Approximate values: calculated results with some random noise added.

In this work, the complex binding energy (isolated defects minus complex) for n-type limit, EF = Ec for a Hf dopant on an Y site next to a Zr dopant on an Y site in bixbyite Y₂O₃ at the approximate HSE06 level is 0.0 eV.
Our approximate r2SCAN estimate of the diffusivity activation energy EA for vacancy-mediated Cr diffusion on the Ru sublattice in hcp Ru (#194) is about 4.55 eV.
Approximate r2SCAN dopant energy at the interface relative to that in bulk In₀.₅Ga₀.₅As for Cl as an interstitial at the interface of In0.5Al0.5As on In0.5Ga0.5As(001) (1.44×10¹⁴ per cm²): about -0.2 eV.
At the approximate r2SCAN+rVV10 with HSE06 band edges level, the valence band offset (film relative to the substrate) for C2/m Ga4GeO8(001) on I4/mmm Ba2SnO4(001) is -1.83 eV.
Applied to the single-layer HfS₂/Cu(110) interface (remark: this method failed a lab check: a barrier's change between two contacts, against spectra), approximate r2SCAN+rVV10 with HSE06 band edges gives the barrier height ΦBn as -0.21 eV.
Turning to a substitutional C atom next to a Na interstitial defect in Si-I (remark: the host may rearrange around C_Si–Na_i(0)), the approximate HSE06 metastable trap level Et − Ev (1+/0) amounts to 0.96 eV.
